Calculated results with some random noise added

With approximate HSE06, we obtain for a complex of Zr on the Ga sublattice and F substituting for O at nearest-neighbour separation in β-Ga2O3 a binding energy (positive if they attract) (Fermi level at mid-gap) of -0.79 eV.
Calculations on Cu vacancy in cuprite Cu2O with approximate HSE06 (remark: the host may rearrange around v_Cu(0)) yield a 0/-1 level relative to the VBM of 1.01 eV.
Calculations on Pt on Si's site next to interstitial Li in diamond cubic Si in Fd-3m with approximate HSE06 (remark: at or just beyond a band edge in HSE06) yield a +2/+1 thermodynamic level below the CBM of 0.92 eV.
Calculations on S occupying one O site immediately neighbouring the N-on-O substitution in monoclinic HfO2 in P21/c with approximate HSE06 (remark: N_O–S_O(+5) may not be converged; the host may rearrange around N_O(+3); a level of N_O–S_O may be missing) yield a binding energy (attraction positive) for N_O(+3) + S_O(+2) → N_O–S_O(+5) of 2.05 eV.
Calculations on substitutional Be on the Ga site adjacent to Cu substituting for Ga in zinc-blende GaAs with approximate HSE06 yield a -1/-2 level, VBM-referenced of 0.14 eV.
With approximate r2SCAN, we obtain for Ni-site Ru with an adjacent Ni vacancy in Ni (fcc) a migration barrier (in all three dimensions) of 1.29 eV.
Calculations on interstitially diffusing Sn in charge state +4 in HfSiO4 (zircon-type) with approximate r2SCAN yield a hopping barrier for long-range diffusion (along [0 0 1]) of 1.23 eV.
Calculations on Ta replacing a Hf atom paired with a vacancy on the Hf site in Hf0.5Zr0.5O2 in hafnia's polar orthorhombic form, with Hf and Zr in alternate (001) planes with approximate HSE06 yield a thermodynamic -1/-3 level above the valence band of 1.72 eV.
With approximate HSE06, we obtain for Be(i), q = +2 in InP (zinc-blende) a long-range migration barrier (in all three dimensions) of 0.68 eV.
With approximate HSE06, we obtain for a single Y atom replacing Al with Li on the Al sublattice as its nearest neighbour in wurtzite AlN an energy gain upon Li_Al(-2) + Y_Al(0) → Li_Al–Y_Al(-2) of 0.26 eV.
Calculations on gallium in place of one silicon atom paired with a copper atom at an interstitial site in low quartz (SiO2) with approximate HSE06 yield a transition level above valence band (+1/0) of 2.96 eV.
Calculations on Si(i)(0) in Al2O3 (corundum) with approximate HSE06 yield a kinetic barrier to long-range diffusion (within the (0 0 1) plane) of 1.96 eV.
Calculations on the +3 state of vacancy-assisted Cl on O sites (with V_O) in BeO (wurtzite) with approximate r2SCAN (remark: The guest and the vacancy have formal charges of one sign, so they may repel, and be kept together only by the definition) yield an activation energy for migration (within the (0 0 1) plane) of 2.24 eV.
With approximate HSE06, we obtain for a vacancy on the silicon site in orthorhombic Si2N2O (remark: v_Si(-3) may not be converged; v_Si(-4) may not be converged; v_Si can rearrange into a lower defect) a transition level above valence band (-3/-4) of 4.26 eV.
With approximate HSE06, we obtain for N on O's site next to Ta on Zr's site in monoclinic ZrO2 a ε(+3/0) above the valence band maximum of 1.44 eV.
With approximate HSE06, we obtain for a complex of substitutional Cl on the C sublattice and Si substituting for C in 4H-SiC a thermodynamic +1/0 level above the valence band of 2.23 eV.
With approximate HSE06, we obtain for a vacancy on the O sublattice next to the Al monovacancy in rhombohedral perovskite LaAlO3 a ε(-1/-2) − E_V of 4.16 eV.
Calculations on the 1NN complex of P occupying one S site with substitutional Nb on the Mo site in bulk 2H-MoS2 with approximate HSE06 yield a E(0/-1) − E_VBM of 0.09 eV.
Calculations on the Na_Sr-Nb_Ti pair in tetragonal SrTiO3 with approximate HSE06 (remark: sensitive to the host's soft mode; the perfect host can distort, which the reference lacks) yield a binding energy (positive if they attract) (Na_Sr(-1) + Nb_Ti(+1) → Na_Sr–Nb_Ti(0)) of -0.55 eV.
Calculations on the C-on-N substitution and the C-on-N substitution side by side in c-BN with approximate HSE06 yield a binding energy of the 0 complex of 1.02 eV.
Calculations on B substituting for C next to an extra C atom between lattice sites in cubic diamond (C) with approximate HSE06 yield a pair binding energy at total charge +1 of 2.41 eV.
With approximate HSE06, we obtain for the nearest-neighbour configuration of the Cl_S substitutional defect and a single Nb atom replacing W in 2H-WS2 in P63/mmc an energy gain upon Cl_S(+1) + Nb_W(-1) → Cl_S–Nb_W(0) of 0.56 eV.
With approximate HSE06, we obtain for vanadium diffusing interstitially in zinc blende ZnTe (2+ charge state, unpaired electrons: 3) (remark: The search reached its limit of time before it had tried every likely hop, so a lower path is likelier than usual) a 3D migration energy barrier E$_m$ of 1.23 eV.
Calculations on the V_O defect as a nearest neighbour of a vacant O site in hexagonal La2O3 in P-3m1 with approximate HSE06 yield a CBM-referenced depth of ε(+3/+2) of 1.49 eV.